Estimated by a model fitted to DFT

{"compound": "monoclinic HfO2", "system": "I on O's site next to Lu on Hf's site", "method": "ML-HSE06", "remark": "shallow levels aren't counted", "ε(0/-2) − E_V [eV]": 5.24}